Approximate values from a learned model for real and hypothetical materials (not first-principles results):

| crystal | symmetry | system | functional | remark | result |
|---|---|---|---|---|---|
| MnNiNd2Ca2O8 | Cmme, no. 67 | neutral vacancy on the O sublattice (V_O), O-rich | ML-DFT (r2SCAN) | - | defect formation energy 3.08 eV |
| SnIn2Cu2S5 | P1, no. 1 | neutral vacancy on the In sublattice (V_In), In-rich | ML-r2SCAN+rVV10 | - | defect formation energy 2.25 eV |
| amorphous Al2O3 covered by W3Ga | - | - | ML-DFT (r2SCAN) | a learned potential made the glass; this method failed a lab check | effective work function 4.14 eV |
| FeLa2Ge3 | P6/mmm, no. 191 | - | ML-DFT (r2SCAN) | - | plasma frequency 1.77 eV |
| NbAlO3 | P21, no. 4 | - | ML-DFT (r2SCAN) | - | energy of formation -2.90 eV/atom |
| Ru3Al3Mg7La2 | P4mm, no. 99 | - | ML-DFT (r2SCAN) | - | plasma frequency 3.18 eV |
| Al8Rh2Nb | Immm, no. 71 | - | ML-DFT (r2SCAN) | - | shear modulus 88 GPa |
| HfSiO4(101) [I41/amd] covered by NbIr3(100) [Pm-3m] | - | - | ML-r2SCAN+rVV10 | this method failed a lab check | work of separation 2.02 J/m² |
| HgAlBSeO2 | P-4m2, no. 115 | at 300 K | ML-r2SCAN+rVV10 | - | isotopically pure lattice thermal conductivity 6.4 W/(m K) |
| ScLaGe | I4/mmm, no. 139 | pair of La_Sc and Sc_La antisite defects, charge: 0 | ML-DFT (r2SCAN) | - | energy to exchange two nearby atoms 1.64 eV |
| RbTlS2 | P-1 | (001) surface | ML-DFT (r2SCAN) | - | ionization energy 4.90 eV |
| GdTaO4(010) [P2/c] covered by MgO(100) [Fm-3m] | - | - | ML-r2SCAN+rVV10 | this method failed a lab check | work of separation 0.79 J/m² |